All values below are estimates from a machine-learned model of what the named method would give, not calculations or measurements. Some random noise has been added.

Here the pair binding energy (energy of the isolated neutral defects minus that of the neutral pair) for a single C atom replacing Mg and Re at a site normally held by Mg in adjacent positions in the MgO (Fm-3m) lattice is given by estimated HSE06 as 3.40 eV.
In the estimated HSE06 description of the Hf_Al substitutional defect as a nearest neighbour of Co at an interstitial site in θ-Al2O3, the pair binding energy (energy of the isolated neutral defects minus that of the neutral pair) is about 1.05 eV.
This section concerns the Hf_Be substitutional defect immediately neighbouring the Ag interstitial in wurtzite BeO, whose association energy (energy released on pairing, with all species neutral) in estimated HSE06 is about 0.0 eV.
For a system consisting of the 1NN complex of interstitial Ag with the Cu_i defect in monoclinic HfO2, the estimated HSE06 binding energy (neutral pair relative to its separate neutral parts, positive if bound) is 0.3 eV.
Density functional theory with estimated HSE06 puts the binding energy (neutral pair relative to its separate neutral parts, positive if bound) for the nearest-neighbour configuration of substitutional N on the O site and a single Bi atom replacing Sc in bixbyite Sc2O3 at 3.87 eV.
Based on estimated HSE06, the pairing energy (isolated neutral defects minus neutral pair, positive if bound) for a pair of adjacent defects in C comprising Nb at an interstitial site and one Ru atom in an interstitial position is estimated at 4.67 eV.
[estimated HSE06] The binding energy for a defect pair in GaSb with the Ti_Ga substitutional defect next to substitutional C on the Sb site (remark: all defects neutral) is about 1.5 eV.
Note that the estimated HSE06 binding energy (drop in energy from two distant neutral defects to one neutral pair) for the first-neighbour pair formed by an interstitial Cl atom and one Ti atom in place of a host Sn atom in rutile SnO2 is about 1.0 eV.
Density functional theory with estimated HSE06 puts the pair binding energy for one Si atom in place of a host O atom and interstitial Fe in adjacent positions in the β-Ga2O3 lattice (remark: all defects neutral) at 3.0 eV.
Applied to the As-on-S substitution and the C-on-S substitution side by side in monolayer WS2, estimated HSE06 gives the complex binding energy (sum of the two neutral formation energies minus that of the neutral pair) as about 1.41 eV.
Entry for monolayer MoS2 containing a single Na atom replacing Mo and a single W adatom as nearest neighbours: estimated HSE06 pair binding energy (neutral charge states, negative if unbound) = 7.0 eV.
The value we adopt for the estimated HSE06 pair binding energy (neutral charge states, negative if unbound) of P substituting for O directly beside Cu at an interstitial site in MgO (Fm-3m) is about 5.79 eV.
We consider C at a site normally held by W immediately neighbouring interstitial Zr in bulk 2H-WSe2, for which the estimated HSE06 pair dissociation energy (energy needed to split the neutral pair into isolated neutral defects) is about 5.6 eV.
The estimated HSE06 prediction for the pair binding energy (energy of the isolated neutral defects minus that of the neutral pair) of the nearest-neighbour configuration of an extra H atom between lattice sites and substitutional La on the Ga site in Ga2O3 is 0.80 eV.
Next is the F-on-P substitution directly beside the Co_i defect in zinc-blende InP, where estimated HSE06 puts the neutral binding energy (referenced to the two isolated neutral defects, positive if pairing is favoured) at 1.5 eV.
Question: For InGaZnO4 (P2/m) with the Ga vacancy sitting right next to the Ag_Zn substitutional defect, what is the pair stabilization energy (energy saved by combining two neutral defects into a neutral complex) in estimated HSE06? Answer: 1.3 eV.
This section concerns Co at an interstitial site directly beside one Ni atom in place of a host Ca atom in CaF2 (remark: all defects neutral), whose pair binding energy in estimated HSE06 is about 3.4 eV.
